Machine-learning estimates, not calculations

crystal & theory & remark & work of separation [J/m²] \\
\hline
P63/mmc NiSb(0001)/Fm-3m Cu(110) interface & ML-estimated r2SCAN+rVV10 & - & 3.45 \\
I4/mcm Mo5Ge3(101) on R3m MoS2(0001) & ML-estimated r2SCAN+rVV10 & this method failed a lab check: work of separation & 0.99 \\
Pm-3m NbIr3(111)/P21/m ZrSe3(001) interface & ML-estimated r2SCAN+rVV10 & this method failed a lab check: work of separation & 1.69 \\
Ta(110) on top of Sb2O3(100) (valentinite structure) & ML-estimated r2SCAN+rVV10 & this method failed a lab check: a work of adhesion's change between two substrates & 0.85 \\
P42/mnm IrO2(100)/P63/mmc Sr(10-11) interface & ML-estimated r2SCAN+rVV10 & - & 4.52 \\
C2221 BaNb2O6(010)/Pnma SrCaGe(001) interface & ML-estimated r2SCAN+rVV10 & - & 1.1 \\
F-43m TiPtGe(110)/Fd-3m ZnRh2O4(110) interface & ML-estimated r2SCAN+rVV10 & - & 4.23 \\
Pm-3m NbIr3(110) on F-43m AlP(110) & ML-estimated r2SCAN+rVV10 & this method failed a lab check: work of separation & 3.91 \\